Learned estimates of DFT results (not first-principles results):

Within an ML model of a dielectric-dependent hybrid+SOC, β-In0.25Ga1.75O3/β-Al1.25In0.5Ga0.25O3 on β-Al1.5In0.5O3(010) (remark: this method failed a lab check) is found to have a valence-band offset (first layer minus the second layer) of 0.12 eV. β-Sc2O3/β-AlGaO3 on β-Al0.75In0.25GaO3(010) was studied in an ML model of a dielectric-dependent hybrid+SOC (remark: this method failed a lab check), where its valence-band offset (first layer minus the second layer) equals 0.11 eV. Within an ML model of a dielectric-dependent hybrid+SOC, the YScO3/NaSbO3 heterojunction on SrTiO3(001) (remark: this method failed a lab check) is found to have a valence-band offset (first layer minus the second layer) of 0.79 eV. NaNbO3/YScO3 on SrZr0.25Sn0.75O3(001) was studied in an ML model of a dielectric-dependent hybrid+SOC (remark: this method failed a lab check), where its valence-band offset (first layer minus the second layer) equals 0.18 eV. the β-Al0.75In0.5Ga0.75O3/β-Ga1.5Al0.5O3 heterojunction on β-Al0.75Ga1.25O3(001) was studied in an ML model of a dielectric-dependent hybrid+SOC (remark: this method failed a lab check), where its valence-band offset (first layer minus the second layer) equals 0.19 eV. Within an ML model of a dielectric-dependent hybrid+SOC, the β-Ga1.5Al0.5O3/β-Al0.25In0.25Ga1.5O3 heterojunction on β-Al1.25Ga0.75O3(010) (remark: this method failed a lab check) is found to have a valence-band offset (first layer minus the second layer) of 0.01 eV. KTa0.5Sb0.5O3/CaZr0.75Ti0.25O3 on SrTiO3(001) was studied in an ML model of a dielectric-dependent hybrid+SOC (remark: this method failed a lab check), where its valence-band offset (first layer minus the second layer) equals -0.43 eV. the SrTiO3/LaSc0.5Al0.5O3 heterojunction on GdScO3(001) was studied in an ML model of a dielectric-dependent hybrid+SOC (remark: this method failed a lab check), where its valence-band offset (first layer minus the second layer) equals 0.37 eV.